Estimated by a model fitted to DFT

## wurtzite GaN (P63mc), interstitial Cr atom adjacent to interstitial F
ML-estimated HSE06 results
remark: shallow levels aren't counted
transition level for +1/0 relative to the VBM: 2.17 eV

## monoclinic HfO2 (P21/c), complex of interstitial N and the La-on-Hf substitution at nearest-neighbour separation
ML-estimated HSE06 results
remark: shallow levels aren't counted
thermodynamic charge transition level (+3/+2) from the valence band: 0.31 eV

## beta-Ga2O3 (C2/m), substitutional Ni on the Ga site and one Al atom in place of a host Ga atom on neighbouring sites
estimated HSE06 results
binding energy in the neutral charge state: -0.02 eV

## 3C-SiC, single Fe atom replacing Si as a nearest neighbour of a single Li interstitial
ML-predicted HSE06 results
charge-conserving binding energy for Fe_Si(0) + Li_i(+1) → Fe_Si–Li_i(+1): 0.31 eV

## wurtzite ZnO, I-on-O substitution and a single Mg atom replacing Zn side by side
ML-predicted HSE06 results
complex binding energy, I_O(+1) + Mg_Zn(0) → I_O–Mg_Zn(+1): 0.01 eV

## diamond, Al on C's site next to interstitial O
surrogate HSE06 results
remark: shallow levels aren't counted
transition level above valence band (-1/-3): 4.68 eV

## Hf0.5Zr0.5O2 in hafnia's polar orthorhombic form, with Hf and Zr in alternate (001) planes, yttrium replacing a hafnium atom beside arsenic at a zirconium site
ML-predicted HSE06 results
remark: shallow levels aren't counted
depth of the 0/-2 level below the CBM: 1.97 eV

## InGaZnO4 (P2/m), interstitial Cr next to interstitial Ga, an ordered alloy
ML-predicted HSE06 results
binding energy of the complex formed via Cr_i(0) + Ga_i(+1) + e⁻ → Cr_i–Ga_i(0): 0.9 eV

## α-Al2O3, Li-on-Al substitution immediately neighbouring substitutional Fe on the Al site
estimated HSE06 results
neutral complex dissociation energy: 1.25 eV

## alpha-quartz SiO2 (P3221), O on Si's site next to interstitial Be
surrogate HSE06 results
remark: shallow levels aren't counted
E(0/-1) − E_VBM: 5.55 eV

## monoclinic ZrO2, Ga on Zr's site next to Se on O's site
estimated HSE06 results
remark: shallow levels aren't counted
thermodynamic charge transition level (+3/+1) from the valence band: 1.28 eV

## germanium, Hf(i) in the +1 charge state
ML-predicted r2SCAN results
migration barrier: 2 eV